ML-HSE06+SOC gives a Ga<sub>0.125</sub>Al<sub>0.875</sub>As/Al<sub>0.875</sub>In<sub>0.125</sub>As heterostructure grown on In<sub>0.625</sub>Ga<sub>0.375</sub>P(001) (remark: this method failed a lab check) an electron barrier from the first layer into the second of 0.0 eV.
ML-r2SCAN with HSE06 band edges predicts that K on Ba's site in BaSi6ON8 (Imm2) (remark: further charges may be stable) has a transition level above valence band (0/-1) of 1.1 eV.
ML-HSE predicts that antisite phosphorus on the aluminum sublattice in Ga<sub>3</sub>AlP<sub>4</sub> (#8) (remark: further charges may be stable) has a transition level above valence band (+1/0) of 1.4 eV.
ML-r²SCAN gives the (11-2) surface of Ta20Al3Co12P (C2/c) an adsorption energy of F by r2SCAN of -2.4 eV.
ML-r²SCAN gives crystalline Tc on amorphous HfO2 with 4.5 O/nm² between them (remark: a learned potential made the glass) a unrelaxed work of separation of 2.3 J/m².
ML-r²SCAN predicts that a (10-2)-oriented surface of In<sub>2</sub>O(PO<sub>4</sub>) (#2) (from the bulk band edges) has an ionization energy of 6.6 eV.
ML-DD-RSH-CAM gives a silicon-for-aluminum substitution in AlPSe<sub>4</sub> (#112) (remark: further charges may be stable) a transition level above valence band (+1/0) of 2.2 eV.
ML-r²SCAN predicts that a TaIrZn(100) slab (#216) has a surface energy of 2.0 J/m2.
ML-r²SCAN gives Lu<sub>3</sub>SbO<sub>7</sub> (#63) a bulk modulus of 177 GPa.
ML-r2SCAN+D3 predicts that a-Si–As–Sb–Se (3 at.% Si, 21 at.% As, 11 at.% Sb and 65 at.% Se) (remark: a learned potential made the glass) has a predicted gap without tail states of 1.6 eV.
ML-r2SCAN+rVV10 with HSE06 band edges gives a trigonal PbSb<sub>2</sub>O<sub>6</sub>(10-12)/cubic K<sub>2</sub>PdCl<sub>6</sub>(111) stack a valence offset (film less substrate) of 0.7 eV.
ML-r²SCAN gives a neutral sodium vacancy defect in Na<sub>2</sub>RhO<sub>4</sub> (#142) (μ_Na at the Na-rich limit) a defect formation energy of 3.9 eV.
an ML model of the study of adsorption in HSE06+D4 (starting from r2SCAN's structures) gives a Pu<sub>4</sub>O(11-26) slab (#148) an adsorption energy of H by HSE06+D4 of -0.9 eV.
ML-HSE predicts that a C<sub>15</sub>H<sub>17</sub>N<sub>5</sub>S<sub>2</sub>(130) slab (#31) (from the bulk band edges) has an ionization energy of 5.7 eV.
ML-r²SCAN gives aluminum containing dissolved nitrogen at 650 kelvin a free energy of segregation to grain boundaries of -0.3 eV.
ML-r2SCAN+rVV10 predicts that the Cr(110)/wurtzite-structured ZnO(11−20) interface (remark: this method failed a lab check) has a work of separation of 2.4 J/m².
ML-r2SCAN+rVV10 gives amorphous Cu50Ge26Zr15Hf9 oxynitride with 20% N (remark: a learned potential made the glass) a density of 5.8 g/cm³.
ML-r²SCAN predicts that CaPbSiSe<sub>5</sub> (#59) has an energy of formation of -0.9 eV/atom.
ML-r2SCAN with HSE06's shift predicts that amorphous Si48Ni22B16Y14 oxide (remark: a learned potential made the glass; this method failed a lab check) has a predicted Tauc gap of 5.5 eV.
ML-r2SCAN+rVV10 predicts that hexagonal MoP(10-10)/cubic Si(110), coincidence cell 3 (remark: this method failed a lab check) has a work of separation of 2.3 J/m².
ML-r2SCAN with hybrid band edges predicts that amorphous Hf0.9Sn0.1O2 on GaN (remark: a learned potential made the glass; this method failed a lab check) has an electron barrier of 1.3 eV.
ML-r2SCAN+rVV10 with HSE06 band edges predicts that NiAl(110) on Ti-ended CaTiO3(010) (orthorhombic perovskite structure) has an electron barrier of 0.3 eV.
ML-r2SCAN+rVV10 gives Lu(NO<sub>3</sub>)<sub>3</sub>·6H<sub>2</sub>O (#2) a mean electron mass of 16 m_e.
ML-r²SCAN gives La<sub>36</sub>W<sub>5</sub>TeO<sub>72</sub> (#2) (temperature: 300) a mean lattice thermal conductivity with one isotope of each element at 300 K by the Boltzmann equation in r2SCAN of 2.7 W/(m K).